# Estimates from a network trained on simulations for possibly hypothetical materials (not calculations)

Within ML-r²SCAN, PrFe2Si2 (space group I4/mmm) is found to have a permittivity at 633 nm (ε2) of 15.0.
Sc4ZrNi (space group P4/mmm) was studied in ML-r²SCAN, where its permittivity at 633 nm (ε2) equals 12.4.
Within ML-r²SCAN, Ru5Ga (space group R32) is found to have a permittivity at 633 nm (ε2) of 46.5.
Within ML-r²SCAN, MgSc3Al3GaRh6 (space group P1) is found to have a permittivity at 633 nm (ε2) of 16.2.